{"compound": "ZrPtZnMg", "space_group": "F4̄3m, no. 216", "method": "ML-r²SCAN", "R(550 nm) [%]": 43.6}
{"compound": "Ca₂Zn₂As", "space_group": "C2/m, no. 12", "method": "ML-r²SCAN", "R(550 nm) [%]": 42.8}
{"compound": "Rh₅Pt₂Al", "space_group": "Pbam, no. 55", "method": "ML-r²SCAN", "R(550 nm) [%]": 73.6}
{"compound": "Sc2TiAgN", "space_group": "Pm-3m", "method": "ML-r²SCAN", "R(550 nm) [%]": 48.2}